Surrogate-model predictions

At the surrogate HSE06 level, the O(i)–As(O) pair in orthorhombic HfO2 [Pca21] (remark: shallow levels aren't counted) shows a (+3/+1) CTL below the CBM of 3.71 eV.
At the surrogate HSE06 level, a defect pair of vanadium at an interstitial site and a substitutional vanadium impurity at the Si site in 4H-SiC shows an E_bind (isolated defects minus complex) for neutral pair from neutral constituents of 2.12 eV.
At the ML-r2SCAN level, Re migration by the vacancy mechanism in Al2O3 [R-3c] (corundum, on Al's site, paired with a vacancy of Al, charge -4) shows a migration barrier of 2.7 eV.
At the surrogate r2SCAN level, interstitial Cr diffusion in monoclinic Ga2O3 [C2/m] (β-phase, q=+2) shows a migration barrier of 0.69 eV.